Surrogate-model predictions

formula	method	remark	work of separation W_sep [J m-2]
Pnma IrSi(011) on Fd-3m ZrMo2(100)	estimated r2SCAN+rVV10	-	4.64
cubic radium(110)/orthorhombic Y4C5(010) stack	estimated r2SCAN+rVV10	-	1.32
Pm-3m ScPd3(100) on Cmcm SnSe(111)	estimated r2SCAN+rVV10	this method failed a lab check: work of separation	2.08
orthorhombic Y3GaO6(110)/tetragonal bismuth oxytelluride (112) stack	estimated r2SCAN+rVV10	-	1.12
cubic niobium(110)/tetragonal boron arsenate (100) stack	estimated r2SCAN+rVV10	this method failed a lab check: work of separation	3.74
cubic FeCo(110)/rhombohedral LiPb(11-20) stack	estimated r2SCAN+rVV10	-	2.1
tungsten(100) [Pm-3n]/cubic ZrRh3(100) stack	estimated r2SCAN+rVV10	-	5.59
cubic Co2MnGe(111)/cubic molybdenum(111) stack	estimated r2SCAN+rVV10	-	5.27